Estimates for ideal, clean interfaces

According to ML-estimated r²SCAN+rVV10, the ε-GaSe(0001)/orthorhombic Rb2Se3(110) interface has an interfacial work of separation of 0.23 J/m^2.

According to ML-estimated r²SCAN+rVV10, the cubic LaNi2(100)/hexagonal Ti(0001) interface has an interfacial work of separation of 3.62 J/m^2.

According to ML-estimated r²SCAN+rVV10, the antifluorite Rh2P(110)/rhombohedral NaScO2(10-14) interface (remark: this method failed a lab check: work of separation) has an interfacial work of separation of 0.65 J/m^2.

At the ML-estimated r²SCAN+rVV10 level, the orthorhombic V3B4(001)/rock-salt MgO(100) interface (remark: this method failed a lab check: work of separation) shows an interfacial work of separation of 2.98 J/m^2.

According to ML-estimated r²SCAN+rVV10, the hexagonal Ti2InN(0001)/cubic MgAg(111) interface has an interfacial work of separation of 3 J/m^2.

According to ML-estimated r²SCAN+rVV10, the CsCl-type TmTl(110)/hexagonal WB2(0001) interface has an interfacial work of separation of 3.37 J/m^2.